formula  functional  remark  electron injection barrier [eV]
body-centered cubic Nb(110)/orthorhombic CaSO4(001) interface  ML-r2SCAN+rVV10 with HSE06 band edges  this method failed a lab check  2.94
P4/mmm FePt(001) on F-43m BeS(100)  ML-r2SCAN+rVV10 with HSE06 band edges  this method failed a lab check  1.88
orthorhombic Ru2Si(100)/orthorhombic Ag3AsS4(010) interface  ML-r2SCAN+rVV10 with HSE06 band edges  this method failed a lab check  0.73
Pm-3m TbHg(100) on R-3c LaAlO3(01-12)  ML-r2SCAN+rVV10 with HSE06 band edges  this method failed a lab check; 4f levels left out  1.51
hexagonal Cd(10-10)/cubic ZnS(110) interface  ML-r2SCAN+rVV10 with HSE06 band edges  this method failed a lab check  1.49
face-centered cubic Pt(100)/orthorhombic FeSe2(010) interface  ML-r2SCAN+rVV10 with HSE06 band edges  this method failed a lab check  1.27
Fm-3m Au(111) on Pmc21 AlInN2(010) [wurtzite (10-10)]  ML-r2SCAN+rVV10 with HSE06 band edges  this method failed a lab check  1.02
hexagonal TaB2(10-12)/rhombohedral InBO3(10-14) interface  ML-r2SCAN+rVV10 with HSE06 band edges  this method failed a lab check  1.06
trigonal Ti6O(0001)/rhombohedral Bi2Te2Se(0001) interface  ML-r2SCAN+rVV10 with HSE06 band edges  this method failed a lab check  -0.76
B2 TbZn(100)/rhombohedral MoS2(0001) interface  ML-r2SCAN+rVV10 with HSE06 band edges  this method failed a lab check; 4f levels left out  0.50
face-centered cubic Au(111)/cubic KCl(100) interface, lattice match 2  ML-r2SCAN+rVV10 with HSE06 band edges  this method failed a lab check  3.66
body-centered cubic Na(110)/hexagonal InN(0001)B interface, lattice match 2  ML-r2SCAN+rVV10 with HSE06 band edges  this method failed a lab check  -0.78
cubic YZn(100)/tetragonal BaMoO4(112) interface, lattice match 2  ML-r2SCAN+rVV10 with HSE06 band edges  this method failed a lab check  0.47
cubic ZrB12(111)/orthorhombic B2O3(100) interface  ML-r2SCAN+rVV10 with HSE06 band edges  this method failed a lab check  3.32
tetragonal Zr2Ni(211)/tetragonal Sr3Ti2O7(001) interface  ML-r2SCAN+rVV10 with HSE06 band edges  this method failed a lab check  -0.02
tetragonal WSi2(001)/tetragonal LaCuOS(102) interface, lattice match 3  ML-r2SCAN+rVV10 with HSE06 band edges  this method failed a lab check  1.57
Fm-3m Al(111) on P212121 GeF2(101)  ML-r2SCAN+rVV10 with HSE06 band edges  this method failed a lab check  2.05
cubic YZn(100)/tetragonal CdZnTe2(112) [zincblende (110)] interface  ML-r2SCAN+rVV10 with HSE06 band edges  this method failed a lab check  0.37
δ-TaNi3(100)/cubic Li2Te(111) interface, lattice match 2  ML-r2SCAN+rVV10 with HSE06 band edges  this method failed a lab check  0.92
rutile-type RuO2(110)/tetragonal BaTe2(112) interface  ML-r2SCAN+rVV10 with HSE06 band edges  this method failed a lab check  1.03
Fm-3m TiC(100) on Aea2 Si2CN4(100)  ML-r2SCAN+rVV10 with HSE06 band edges  this method failed a lab check  3.70
Fm-3m ScS(100) on R-3c Cr2O3(0001)  ML-r2SCAN+rVV10 with HSE06 band edges  this method failed a lab check  1.24
tetragonal CoSn2(101)/tetragonal InGaSb2(001) [zincblende (100)] interface  ML-r2SCAN+rVV10 with HSE06 band edges  this method failed a lab check  0.14
I-4 Zr3Te(110) on F-43m ZnS(110)  ML-r2SCAN+rVV10 with HSE06 band edges  this method failed a lab check  1.06